Machine-learning estimates, not calculations

diamond (C), substitutional nitrogen dopant paired with a chromium interstitial defect
functional: surrogate HSE
remark: shallow levels aren't counted
transition level above valence band (+1/0): 3.59 eV

beta-Ga2O3 [C2/m], oxygen-site nitrogen paired with gallium-site strontium
functional: ML-HSE
remark: shallow levels aren't counted
transition level above valence band (-1/-2): 3.07 eV

rutile GeO2, germanium-site zinc paired with an oxygen-site vacancy
functional: ML-predicted HSE
remark: shallow levels aren't counted
transition level above valence band (+1/0): 0.59 eV

HfZrO4 [Pc], C on O's site next to Se on O's site, an ordered alloy
functional: surrogate HSE
remark: shallow levels aren't counted
transition level above valence band (+6/+4): 2.57 eV

HfSiO4 [I41/amd], Cu on Si's site next to Si on Hf's site
functional: ML-HSE
remark: shallow levels aren't counted
transition level above valence band (0/-1): 1.59 eV

BN [F-43m], boron-site silver paired with boron-site aluminum
functional: ML-predicted HSE
remark: shallow levels aren't counted
transition level above valence band (+1/0): 0.39 eV

monoclinic HfO2, hafnium-site niobium paired with a manganese interstitial defect
functional: estimated HSE
remark: shallow levels aren't counted
transition level above valence band (+1/0): 3.64 eV

InGaZnO4 [P2/m], oxygen-site silicon paired with an oxygen interstitial, modeled as an ordered alloy
functional: estimated HSE
remark: shallow levels aren't counted
transition level above valence band (+4/+2): 1.43 eV